Machine-learning estimates, not calculations

With surrogate DFT-HSE06, we obtain for a defect pair of a vanadium interstitial and a substitutional Ge dopant in Si an E$_{b}$ (E$_{F}$ = E$_{v}$ + E$_{g}$/2, energy cost of separating the pair) of 0.06 eV. Calculations on a defect pair of a Cr interstitial and a B-for-Be substitution in alpha-BeO with ML-predicted DFT-HSE06 yield an E$_{b}$ (neutral pair from neutral constituents, energy cost of separating the pair) of 2.69 eV. With estimated DFT-HSE06, we obtain for Be on Hf's site next to S on O's site in monoclinic HfO2 [P21/c] an E$_{b}$ ((Be$_{\mathrm{Hf}}$–S$_{\mathrm{O}}$) (q = +4) formed from Be$_{\mathrm{Hf}}$ (q = 0) + S$_{\mathrm{O}}$ (q = +4), energy cost of separating the pair) of 5.68 eV. Calculations on a defect pair of a Be interstitial and a Li-for-Al substitution in AlN with ML-DFT-HSE06 yield an E$_{b}$ ((Li$_{\mathrm{Al}}$–Be$_{\mathrm{i}}$) (q = -2) formed from Li$_{\mathrm{Al}}$ (q = -2) + Be$_{\mathrm{i}}$ (q = 0), energy cost of separating the pair) of 0.63 eV. Calculations on Mg on C's site next to Se on C's site in C [Fd-3m] with surrogate DFT-HSE06 yield an E$_{b}$ (E$_{F}$ = E$_{v}$ + E$_{g}$/2, energy cost of separating the pair) of 5.45 eV. With surrogate DFT-HSE06, we obtain for a defect pair of a Na interstitial and a Li-for-Si substitution in α-quartz SiO$_{2}$ [P3$_{2}$21, trigonal] an E$_{b}$ ((Li$_{\mathrm{Si}}$–Na$_{\mathrm{i}}$) (q = -1) formed from Li$_{\mathrm{Si}}$ (q = -2) + Na$_{\mathrm{i}}$ (q = +1), energy cost of separating the pair) of 3.13 eV. Calculations on a defect pair of a Cr interstitial and a Be-for-W substitution in 2H-WSe$_{2}$ with surrogate DFT-HSE06 yield an E$_{b}$ ((Be$_{\mathrm{W}}$–Cr$_{\mathrm{i}}$) (q = -2) formed from Be$_{\mathrm{W}}$ (q = -3) + Cr$_{\mathrm{i}}$ (q = +1), energy cost of separating the pair) of 2.99 eV. Calculations on a defect pair of interstitial C and a Te-for-Si substitution in 4H-SiC with ML-DFT-HSE06 yield an E$_{b}$ ((Te$_{\mathrm{Si}}$–C$_{\mathrm{i}}$) (q = -1) formed from Te$_{\mathrm{Si}}$ (q = 0) + C$_{\mathrm{i}}$ (q = -1), energy cost of separating the pair) of 1.89 eV. With ML-estimated DFT-HSE06, we obtain for a defect pair of an Y-for-Sn substitution and a C-for-Sn substitution in alpha-SnO an E$_{b}$ (E$_{F}$ = E$_{v}$ + E$_{g}$/2, energy cost of separating the pair) of 0.55 eV. With ML-predicted DFT-HSE06, we obtain for a defect pair of a Re-for-Mo substitution and a Mg-for-Mo substitution in 2H-MoS$_{2}$ an E$_{b}$ (neutral pair from neutral constituents, energy cost of separating the pair) of 1.4 eV. Calculations on a defect pair of a Cl-for-As substitution and a Br-for-As substitution in GaAs with surrogate DFT-HSE06 yield an E$_{b}$ ((Br$_{\mathrm{As}}$–Cl$_{\mathrm{As}}$) (q = +4) formed from Br$_{\mathrm{As}}$ (q = +2) + Cl$_{\mathrm{As}}$ (q = +2), energy cost of separating the pair) of -0.94 eV. Calculations on a defect pair of a La-for-Si substitution and a Hf-for-Si substitution in β-Si$_{3}$N$_{4}$ with estimated DFT-HSE06 yield an E$_{b}$ ((Hf$_{\mathrm{Si}}$–La$_{\mathrm{Si}}$) (q = -2) formed from Hf$_{\mathrm{Si}}$ (q = -1) + La$_{\mathrm{Si}}$ (q = -1), energy cost of separating the pair) of -0.09 eV. With ML-estimated DFT-HSE06, we obtain for a defect pair of a vanadium interstitial and a H interstitial in cubic In$_{2}$O$_{3}$ an E$_{b}$ ((H$_{\mathrm{i}}$–vanadium$_{\mathrm{i}}$) (q = +1) formed from H$_{\mathrm{i}}$ (q = +1) + vanadium$_{\mathrm{i}}$ (q = +1) + e⁻, energy cost of separating the pair) of -0.01 eV. With ML-estimated DFT-HSE06, we obtain for a defect pair of a Sn-for-Ga substitution and a Sn-for-Ga substitution in GaSb an E$_{b}$ (neutral pair from neutral constituents, energy cost of separating the pair) of -0.23 eV. With ML-predicted DFT-HSE06, we obtain for a defect pair of a Lu-for-Ga substitution and an Ag-for-Ga substitution in GaN an E$_{b}$ ((Ag$_{\mathrm{Ga}}$–Lu$_{\mathrm{Ga}}$) (q = +1) formed from Ag$_{\mathrm{Ga}}$ (q = +1) + Lu$_{\mathrm{Ga}}$ (q = 0), energy cost of separating the pair) of 0.05 eV. With estimated DFT-HSE06, we obtain for a defect pair of a Zn-for-Ti substitution and a Ge-for-Sr substitution in tetragonal SrTiO$_{3}$ an E$_{b}$ (E$_{F}$ = E$_{v}$ + E$_{g}$/2, energy cost of separating the pair) of 0.41 eV.